Estimated by a model fitted to DFT

Crystal; Symmetry; Case; Functional; Result
4H-SiC; P63mc; Pt on Si's site next to a vacancy of Si; ML-predicted HSE06; binding energy (positive if bound) for Fermi level in the middle of the gap 0.85 eV
monoclinic HfO2; P21/c; Ca on Hf's site next to Li on Hf's site; ML-predicted HSE06; binding energy (positive if bound) for (Ca_Hf–Li_Hf)⁻² from Ca_Hf⁻² + Li_Hf⁰ 1.07 eV
monoclinic ZrO2; P21/c, No. 14; P-for-Zr substitution complexed with a Se-for-O substitution; surrogate HSE06; binding energy (positive if bound) for neutral defects 1.26 eV
α-quartz SiO2; P3221; interstitial Be next to interstitial K; surrogate HSE06; binding energy (positive if bound) for neutral defects 0.84 eV
zincite (ZnO); -; Lu-for-Zn substitution complexed with a Ta-for-Zn substitution; surrogate HSE06; binding energy (positive if bound) for (Lu_Zn–Ta_Zn)⁺⁴ from Lu_Zn⁺¹ + Ta_Zn⁺³ -1.27 eV
wurtzite GaN; -; C-for-Ga substitution complexed with a Cl-for-N substitution; ML-estimated HSE06; binding energy (positive if bound) for Fermi level at the conduction band minimum 2.25 eV
diamond cubic Si; Fd-3m, No. 227; substitutional Pd dopant complexed with an interstitial Be atom; ML-estimated HSE06; binding energy (positive if bound) for (Pd_Si–Be_i)⁻¹ from Pd_Si⁻¹ + Be_i⁰ 1.1 eV
cubic Sc2O3; -; Lu-for-Sc substitution complexed with an interstitial Cr atom; ML-estimated HSE06; binding energy (positive if bound) for (Lu_Sc–Cr_i)⁺¹ from Lu_Sc⁰ + Cr_i⁺¹ 0.08 eV
monoclinic HfZrO4; Pc, No. 7; Si-for-Zr substitution complexed with the O self-interstitial, an ordered alloy; ML-HSE06; binding energy (positive if bound) for (Si_Zr–O_i)⁰ from Si_Zr⁰ + O_i⁰ 0.89 eV
h-BN; P63/mmc; Mo on B's site next to interstitial Cu; estimated HSE06; binding energy (positive if bound) for (Mo_B–Cu_i)⁺² from Mo_B⁺¹ + Cu_i⁺¹ -0.08 eV
diamond-cubic Ge; -; substitutional C dopant complexed with an interstitial vanadium atom; estimated HSE06; binding energy (positive if bound) for neutral defects 0.43 eV
monoclinic InGaZnO4; P2/m, No. 10; Mg-for-Zn substitution complexed with a Zr-for-Ga substitution, an ordered alloy; ML-estimated HSE06; binding energy (positive if bound) for (Mg_Zn–Zr_Ga)⁺¹ from Mg_Zn⁰ + Zr_Ga⁺¹ 0.06 eV
2H-AlN; -; S-for-N substitution complexed with a Si-for-N substitution; surrogate HSE06; binding energy (positive if bound) for neutral defects 3.3 eV
CuAu-type InGaAs2; -; P-for-In substitution complexed with an Y-for-Ga substitution, an ordered alloy; ML-predicted HSE06; binding energy (positive if bound) for (P_In–Y_Ga)⁰ from P_In⁰ + Y_Ga⁰ 0.41 eV
rutile SnO2; -; Mo-for-Sn substitution complexed with a Si-for-Sn substitution; ML-predicted HSE06; binding energy (positive if bound) for (Mo_Sn–Si_Sn)⁰ from Mo_Sn⁰ + Si_Sn⁰ 0.11 eV
hafnon (HfSiO4); -; B-for-Si substitution complexed with a Zn-for-Si substitution; ML-estimated HSE06; binding energy (positive if bound) for (B_Si–Zn_Si)⁻¹ from B_Si⁻¹ + Zn_Si⁰ 0.92 eV